We used a machine-learned model to estimate what the named method would give for every value below; these are not calculations or measurements. Some random noise has been added.

Density functional theory with estimated r2SCAN puts the interface segregation energy for the F_i defect at the interface between NbSi2 and SiGe(001) (remark: an idealized interface) at about -0.9 eV.
The relaxed work of separation that estimated r2SCAN+rVV10 assigns to the Cu(001)/CoSi(110) (FeSi structure) junction incorporating 3.7 atoms/nm² of Cl (remark: this method has passed no lab check, and failed one on pairs that react) is 0.9 J/m2.
Applied to Na at an interstitial site at the plane of contact between NbNi3 (relaxed from COD 1522733) and Si(111) (remark: an idealized interface), estimated r2SCAN gives the segregation energy per dopant atom as -1.9 eV.
Evaluating the dopant segregation energy (best interface site relative to the semiconductor interior, negative if the interface is preferred) for interstitial Ti at the boundary between Si(001) and a film of amorphous Ta0.6Si0.4O2.3 (remark: an idealized interface; a learned potential made the glass) with estimated r2SCAN gives -1.20 eV.
The pair binding energy obtained with estimated HSE06 for Mn on the Cd sublattice paired with a single Mn interstitial at nearest-neighbour distance in zinc-blende CdTe (remark: all defects neutral) is 2.7 eV.
Question: For the nearest-neighbour pair of one Cr atom in an interstitial position and Fe at a site normally held by La in hexagonal La2O3, what is the neutral-pair binding energy (positive when the pair is more stable than its separate neutral parts) in estimated HSE06? Answer: about 3.7 eV.
Estimated HSE06 | the W interstitial as a nearest neighbour of the vanadium-on-W substitution in WS2 (P63/mmc) | pairing energy (isolated neutral defects minus neutral pair, positive if bound) | 1.2 eV
Estimated HSE06 | the defect in Ge made by adding the vanadium interstitial to a vacancy whose nearest neighbours include three Mg | capture energy (drop in energy on adding one neutral interstitial to the neutral cluster) | 2.5 eV
What does estimated HSE06 give for the neutral-state binding energy of a pair of adjacent defects in monolayer WS2 comprising one N atom in place of a host S atom and Ta at a site normally held by W? about 1.18 eV.
With exchange and correlation described by estimated HSE06, the neutral-interstitial binding energy for a single F interstitial held at a cluster of one Sb substituted next to a vacancy in germanium is 1.7 eV.
Estimated HSE06 binding energy (separated minus paired, all defects neutral) for an extra Zn atom on the monolayer and substitutional N on the S site side by side in monolayer WS2: 2.9 eV.
The interfacial work of separation (both surfaces relaxed, impurity retained by the one that binds it more strongly) for an overlayer of Cu(111) on Ga2O3(100) (β-gallia structure) with 3.8e14 atoms/cm² of F at the buried interface (remark: not checked against measurements), according to estimated r2SCAN, is 0.30 J/m2.
Applied to Fe at a site normally held by Ge next to a single W interstitial in Ge (Fd-3m), estimated HSE06 gives the neutral-pair binding energy as 2.3 eV.
Next is the Mn_In substitutional defect and Sb at a site normally held by In on neighbouring sites in bixbyite In2O3, where estimated HSE06 puts the defect binding energy (pair and separate parts all uncharged, positive means bound) at -0.4 eV.
